Rough figures, taken from calculations and perturbed at random

| Crystal | Symmetry | Case | Method | Remark | Result |
|---|---|---|---|---|---|
| bulk 2H-WSe2 | - | diffusing As interstitials in the 0 charge state, unpaired electrons: 1 | approximate HSE06 | - | migration barrier (within the (0 0 1) plane) 1.64 eV |
| monoclinic ZrO2 | P21/c | Cl substituting for O adjacent to the N_O substitutional defect | approximate HSE06 | Cl_O–N_O(+6) may not be converged; the host may rearrange around Cl_O(+3) | binding energy when E_F lies at the host's own trapped hole's level -0.9 eV |
| wurtzite GaN | - | complex of F occupying one N site and the H interstitial at nearest-neighbour separation | approximate HSE06 | - | binding energy with pair and constituents neutral 2.29 eV |
| crystalline InGaZnO4, with Ga and Zn ordered in rows | - | Li_Zn substitution next to Mg on the Zn site | approximate HSE06 | - | pair binding energy at total charge +1 0.4 eV |
| beta-Ga2O3 | C2/m | nearest-neighbour configuration of the O_i defect and the S-on-O substitution | approximate HSE06 | S_O–O_i(+2) has rearranged away from the named sites | transition level above valence band (+2/0) 2.32 eV |
| monoclinic HfO2 | P21/c | 1NN complex of Ba substituting for Hf with the Sn_Hf substitutional defect | approximate HSE06 | some electrons of Ba_Hf–Sn_Hf(-4) may be the host's own; the host may rearrange around Ba_Hf–Sn_Hf(-4) | complex binding energy for total charge -4 -0.85 eV |
| 4H-SiC | - | C on Si's site next to Cl on C's site | approximate HSE06 | C_Si–Cl_C can rearrange into a lower defect | binding energy with pair and constituents neutral 2.93 eV |
| ZB GaAs | - | N occupying one As site directly beside Sn at a site normally held by Ga | approximate HSE06 | - | complex binding energy, N_As(0) + Sn_Ga(+1) + e⁻ → N_As–Sn_Ga(0) 0.14 eV |